TiAl (101)/Al-terminated 211 MAX-type Ti₂AlN (0001) stack by ML-r²SCAN+rVV10 (remark: this method failed a lab check) -> work of separation 3.11 J/m²
Ca (111)/fluorite-type CeO₂ (110) stack by ML-r²SCAN+rVV10 (remark: this method failed a lab check) -> work of separation 2.51 J/m²
Cd (0001)/CuAl2-type Mo₂B (101) stack by ML-r²SCAN+rVV10 (remark: this method failed a lab check) -> work of separation 2.52 J/m²
W (110)/ZrO₂ (110) (polar orthorhombic hafnia type) stack by ML-r²SCAN+rVV10 (remark: this method failed a lab check) -> work of separation 2.06 J/m²
W (110)/rock salt-type SrO (110) stack by ML-r²SCAN+rVV10 (remark: this method failed a lab check) -> work of separation 1.76 J/m²
CoAl (110)/MnP-type NiSi (210) stack by ML-r²SCAN+rVV10 (remark: this method failed a lab check) -> work of separation 3.28 J/m²
Al (001)/Ta-terminated ε-Fe2N-type Ta₂N (101̄1) stack by ML-r²SCAN+rVV10 (remark: this method failed a lab check) -> work of separation 3.95 J/m²
Ir (111)/FeSi-type RhSi (001) stack by ML-r²SCAN+rVV10 (remark: this method failed a lab check) -> work of separation 3.99 J/m²
Rh (111)/B-terminated aluminium diboride-type ZrB₂ (0001) stack by ML-r²SCAN+rVV10 (remark: this method failed a lab check) -> work of separation 5.37 J/m²
Sr (111)/rock salt-type BaO (001) stack by ML-r²SCAN+rVV10 (remark: this method failed a lab check) -> work of separation 0.52 J/m²
Ba (110)/Ti-terminated 312 MAX-type Ti₃AlC₂ (0001) stack by ML-r²SCAN+rVV10 (remark: this method failed a lab check) -> work of separation 1.82 J/m²
NiAl (110)/ruthenium diboride-type OsB₂ (210) stack by ML-r²SCAN+rVV10 (remark: this method failed a lab check) -> work of separation 3.06 J/m²
Li (110)/ζ-Fe2N-type W₂C (101) stack by ML-r²SCAN+rVV10 (remark: this method failed a lab check) -> work of separation 2.60 J/m²
Sc(0001) on Sr-ended SrHfO3(101) (orthorhombic perovskite structure) by ML-r²SCAN+rVV10 (remark: this method failed a lab check) -> work of separation 1.50 J/m²
TiAl(101) on NaCl(110) (rock salt structure) by ML-r²SCAN+rVV10 (remark: this method failed a lab check) -> work of separation 0.57 J/m²
Tl (0001)/scheelite-type LiYF₄ (101) stack by ML-r²SCAN+rVV10 (remark: this method failed a lab check) -> work of separation 0.28 J/m²